Machine-learning estimates, not calculations

Within ML-r2SCAN+rVV10, a NbGa3 (001) [I4/mmm]/La3TaO7 (001) [Cmcm] junction (remark: this method failed a lab check: work of separation) is found to have an ideal work of separation (W_sep) of 1.2 J/m^2. Within ML-r2SCAN+rVV10, P4/mmm TiAl(101) on Pnma NdBO3(101) (remark: this method failed a lab check: work of separation) is found to have an ideal work of separation (W_sep) of 1.2 J/m^2. Within ML-r2SCAN+rVV10, a Zr5Ge3 (10-10) [P63/mcm]/LiPd (0001) [P-6m2] junction is found to have an ideal work of separation (W_sep) of 3.8 J/m^2. a NbGa3 (101) [I4/mmm]/Ir4Si5 (001) [P21/m] junction was studied in ML-r2SCAN+rVV10, where its ideal work of separation (W_sep) equals 2.9 J/m^2. Within ML-r2SCAN+rVV10, a RhSi (110) [P213]/NaI (100) [Fm-3m] junction (remark: this method failed a lab check: work of separation) is found to have an ideal work of separation (W_sep) of 0.3 J/m^2.